ML-HSE06 hybrid DFT gives RbLiCd$_3$O$_4$ in Cm a predicted VBM–CBM gap of 1.94 eV.

ML-DD-RSH-CAM predicts that ZnS$_2$O$_7$ in P1 has a predicted VBM–CBM gap of 10.05 eV.

ML-HSE06 hybrid DFT predicts that C$_5$H$_5$BF$_4$KNO in Pbcm has a predicted VBM–CBM gap of 5.16 eV.

ML-HSE06 hybrid DFT gives Ti2GeSi in Amm2 a predicted VBM–CBM gap of 0.00 eV.

ML-HSE06 hybrid DFT gives Zr3Nb3SnS9 in I4/m a predicted VBM–CBM gap of 0.00 eV.

ML-HSE06 hybrid DFT predicts that BeAl$_2$VO$_6$ in Pmna has a predicted VBM–CBM gap of 3.00 eV.

ML-HSE06 hybrid DFT gives Nb$_2$NiS$_5$ in Cmcm a predicted VBM–CBM gap of 0.00 eV.

ML-HSE06 hybrid DFT predicts that K$_2$Ba$_5$Mg$_4$Mn$_8$As$_{12}$ in I4/mmm has a predicted VBM–CBM gap of 1.10 eV.

ML-HSE06 hybrid DFT gives YBr$_2$ in R3m a predicted VBM–CBM gap of 0.97 eV.

ML-HSE06 hybrid DFT gives PaMnC2 in P63/mmc a predicted VBM–CBM gap of 0.00 eV.

ML-HSE06 hybrid DFT gives NiAlS2Cl in R3m a predicted VBM–CBM gap of 2.81 eV.

ML-HSE06 hybrid DFT predicts that Cs$_2$Cu$_3$Au$_3$S$_4$ in Cm has a predicted VBM–CBM gap of 2.44 eV.

ML-HSE06 hybrid DFT gives Mg2CoMoO6 in P1 a predicted VBM–CBM gap of 2.44 eV.

ML-DD-RSH-CAM with spin-orbit coupling predicts that Dy3Ag3Sb4 in I-43d (remark: 4f levels left out) has a predicted VBM–CBM gap of 0.66 eV.

ML-HSE06 hybrid DFT predicts that Cs$_6$YInPb$_2$Br$_8$Cl$_6$ in R$\bar{3}$m has a predicted VBM–CBM gap of 3.27 eV.

ML-HSE06 hybrid DFT predicts that Ge$_2$SeS$_2$ in P2$_1$/c has a predicted VBM–CBM gap of 2.34 eV.